Predictions of a model fitted to DFT for known or invented materials

IrCr7N16 in Amm2
functional: ML-r2SCAN meta-GGA
largest atomic magnetic moment: 1.5 Bohr magnetons

Ni3BeTh4B2C in Pm
functional: ML-r2SCAN meta-GGA
largest atomic magnetic moment: 0.14 Bohr magnetons